Surrogate-model predictions

Within ML-estimated r2SCAN+rVV10, RbHoS2(0001) grown on SrSb2O6(10-11) is found to have a work of separation W_sep of 0.3 J/m^2. Pnma PbCl2(001) on P6322 BaAl2O4(0001) was studied in ML-estimated r2SCAN+rVV10, where its work of separation W_sep equals 0.9 J/m^2. Zr2Si(101) grown on TiO2(112) (I4_1/amd) was studied in ML-estimated r2SCAN+rVV10 (remark: this method failed a lab check: work of separation), where its work of separation W_sep equals 2.2 J/m^2. Fm-3m Al(110) on R-3c RhF3(10-14) was studied in ML-estimated r2SCAN+rVV10 (remark: this method failed a lab check: work of separation), where its work of separation W_sep equals 3.8 J/m^2. Within ML-estimated r2SCAN+rVV10, ScSe(100) grown on VTc(110) is found to have a work of separation W_sep of 2.2 J/m^2. F-43m BP(110) on Pnma SnSe(100) was studied in ML-estimated r2SCAN+rVV10, where its work of separation W_sep equals 0.8 J/m^2. Within ML-estimated r2SCAN+rVV10, hexagonal Co(0001) grown on HfB12(111) is found to have a work of separation W_sep of 5.6 J/m^2. Within ML-estimated r2SCAN+rVV10, P63/mmc SrIn2P2(10-10) on F-43m ZnTe(110) is found to have a work of separation W_sep of 0.6 J/m^2. Within ML-estimated r2SCAN+rVV10, a Ti(0001)/Al-ended Ti2AlN(0001) stack (remark: this method has passed no lab check, and failed one on pairs that react) is found to have a work of separation W_sep of 3.9 J/m^2. Within ML-estimated r2SCAN+rVV10, PrH2(110) grown on TaRu(110) is found to have a work of separation W_sep of 2.5 J/m^2. Re(10-10) grown on Fe3Al2Si4(021) was studied in ML-estimated r2SCAN+rVV10, where its work of separation W_sep equals 4.7 J/m^2. Within ML-estimated r2SCAN+rVV10, DyH2(111) grown on TaN(11-20) (P-6m2) is found to have a work of separation W_sep of 2.5 J/m^2. TaTe2(20-1) grown on La2O2Te(101) was studied in ML-estimated r2SCAN+rVV10 (remark: this method failed a lab check: work of separation), where its work of separation W_sep equals 0.7 J/m^2. C2/c LuNbO4(010) on P-3m1 CaZn2P2(0001) was studied in ML-estimated r2SCAN+rVV10, where its work of separation W_sep equals 0.6 J/m^2. TmMg(100) grown on Y2BiO2(101) was studied in ML-estimated r2SCAN+rVV10, where its work of separation W_sep equals 2.3 J/m^2. PdAs2(110) grown on CuInO2(11-20) was studied in ML-estimated r2SCAN+rVV10 (remark: this method failed a lab check: work of separation), where its work of separation W_sep equals 1.2 J/m^2. PtCoO2(0001) grown on Sr2SnS4(100) was studied in ML-estimated r2SCAN+rVV10 (remark: this method failed a lab check: work of separation), where its work of separation W_sep equals 2.3 J/m^2. BaS3(001) grown on CaSO4(010) was studied in ML-estimated r2SCAN+rVV10, where its work of separation W_sep equals 0.4 J/m^2. Within ML-estimated r2SCAN+rVV10, Ni(001) on MoB(110) (α-MoB structure) (remark: this method has passed no lab check, and failed one on pairs that react) is found to have a work of separation W_sep of 4.3 J/m^2. I4/mcm CuAl2(110) on P-3m1 SrMg2N2(0001) was studied in ML-estimated r2SCAN+rVV10 (remark: this method failed a lab check: work of separation), where its work of separation W_sep equals 1.6 J/m^2. a Mo(110)/Hf-ended HfB2(0001) stack was studied in ML-estimated r2SCAN+rVV10 (remark: this method has passed no lab check, and failed one on pairs that react), where its work of separation W_sep equals 5 J/m^2. Within ML-estimated r2SCAN+rVV10, Hf2Si(101) grown on PtSb(10-10) is found to have a work of separation W_sep of 2.7 J/m^2. Fm-3m ZrC(100) on Pm-3m Fe4N(100) was studied in ML-estimated r2SCAN+rVV10, where its work of separation W_sep equals 3.8 J/m^2. Cu2MgSiSe4(110) grown on TbVO4(110) was studied in ML-estimated r2SCAN+rVV10, where its work of separation W_sep equals 0.7 J/m^2. R-3m SnSb2Te4(0001) on Fm-3m CaF2(111) was studied in ML-estimated r2SCAN+rVV10, where its work of separation W_sep equals 0.2 J/m^2. MnPt(001) grown on CuS2(100) was studied in ML-estimated r2SCAN+rVV10, where its work of separation W_sep equals 3.3 J/m^2. LaH2(111) grown on Sn(101) was studied in ML-estimated r2SCAN+rVV10, where its work of separation W_sep equals 1.5 J/m^2. Pnma TiSi(001) on Fd-3m HfMo2(100) was studied in ML-estimated r2SCAN+rVV10, where its work of separation W_sep equals 3.9 J/m^2. GaAs(111)B grown on Ag3PSe4(010) was studied in ML-estimated r2SCAN+rVV10, where its work of separation W_sep equals 0.6 J/m^2. Within ML-estimated r2SCAN+rVV10, Rh2P(111) grown on Zr2InN(10-10) is found to have a work of separation W_sep of 2.2 J/m^2. Pm-3m ScPt3(100) on Im-3m Ta(100) was studied in ML-estimated r2SCAN+rVV10, where its work of separation W_sep equals 5.2 J/m^2. Pt2Si(101) grown on RbBr(100) was studied in ML-estimated r2SCAN+rVV10 (remark: this method failed a lab check: work of separation), where its work of separation W_sep equals 0.5 J/m^2.